Formula & Symmetry & Method & Result \\
\hline
tetragonal La4CoFeZr2Ge2N6 & P-4m2 & ML-DFT-PBEsol & bulk modulus 139 GPa \\
GaHfTe & P4/nmm & ML-DFT-r2SCAN & energy of formation -0.63 eV/atom \\